Learned estimates of DFT results for possibly hypothetical materials (not simulated directly):

CaIrGeO₆ in P3̄1c; ML-r2SCAN meta-GGA; electron mass (in the ab plane): 1.91 m_e
Na7CN2 in R-3m; ML-r2SCAN meta-GGA; density: 1.36 g/cm³
Cu₃Mg(OH)₆F₂ in R3̄m; ML-r2SCAN shifted to the HSE06 gap; onset of direct absorption at 10 per μm: 4.86 eV
Nb₃B₄(001) deposited on PtCoO₂(011̄2); ML-r2SCAN+rVV10; contact potential: -1.00 eV
potassium triniobate in P2₁/m; ML-r2SCAN meta-GGA; predicted least direct gap slope with log volume: -0.97 eV
YbGeN3 in P3121; ML-r2SCAN meta-GGA; electron mass (in the ab plane): 12.6 m_e
Na₄CP₂O₇·2H₂O in P4̄; ML-r2SCAN+rVV10; distance to the next valence band: 0.005 eV
TbWO₄ in I4₁22; ML-r2SCAN+U and HSE06; largest longitudinal g: 1 mV m/N